{"formula": "CaSr2MgGe2O8", "sg": "P-3m1", "xc": "ML-r2SCAN", "vib. free energy (100 K) [meV atom⁻¹]": 61.7}
{"formula": "Cs7Mn9Zn6Te5As9", "sg": "P4/n", "xc": "ML-r²SCAN+rVV10", "vib. free energy (100 K) [meV atom⁻¹]": 15.5}
{"formula": "AgMg(GeO3)2", "sg": "P-1", "xc": "ML-r2SCAN", "vib. free energy (100 K) [meV atom⁻¹]": 69.9}
{"formula": "NaNiF3", "sg": "Pnma", "xc": "ML-r²SCAN+U", "vib. free energy (100 K) [meV atom⁻¹]": 46.5}
{"formula": "Tl-Zn-Pd compound Tl2ZnPd3", "sg": "Pm-3m", "xc": "ML-r2SCAN", "vib. free energy (100 K) [meV atom⁻¹]": 7.5}
{"formula": "tavorite LiFe(PO4)(OH)", "xc": "ML-r²SCAN+U", "vib. free energy (100 K) [meV atom⁻¹]": 112.1}
{"formula": "LaSrAuGe", "sg": "F-43m", "xc": "ML-r²SCAN+rVV10", "vib. free energy (100 K) [meV atom⁻¹]": 4.8}
{"formula": "Nb-Ru-Sn compound Nb4Ru7Sn6", "sg": "Im-3m", "xc": "ML-r2SCAN", "vib. free energy (100 K) [meV atom⁻¹]": 24.8}
{"formula": "NaNb3O8", "sg": "Ibam", "xc": "ML-r2SCAN", "vib. free energy (100 K) [meV atom⁻¹]": 68.0}
{"formula": "Mg3ScSi3SbAs7P", "sg": "I-42m", "xc": "ML-r²SCAN+rVV10", "vib. free energy (100 K) [meV atom⁻¹]": 35.9}
{"formula": "KCuHfSe2S", "sg": "Cmcm", "xc": "ML-r2SCAN", "vib. free energy (100 K) [meV atom⁻¹]": 21.7}
{"formula": "ruthenium titanium oxide RuTi2O6", "sg": "Cm", "xc": "ML-r2SCAN", "vib. free energy (100 K) [meV atom⁻¹]": 71.7}
{"formula": "NaCa3SbO6", "sg": "P1", "xc": "ML-r2SCAN", "vib. free energy (100 K) [meV atom⁻¹]": 58.5}
{"formula": "tin nitride Sn3N7", "sg": "C2/c", "xc": "ML-r²SCAN+U", "vib. free energy (100 K) [meV atom⁻¹]": 81.6}
{"formula": "strontium manganese platinum oxide Sr3MnPt2O9", "sg": "C2/c", "xc": "ML-r²SCAN+U", "vib. free energy (100 K) [meV atom⁻¹]": 57.5}
{"formula": "yttrium cobalt silicide YCoSi", "sg": "Pnma", "xc": "ML-r2SCAN", "vib. free energy (100 K) [meV atom⁻¹]": 35.8}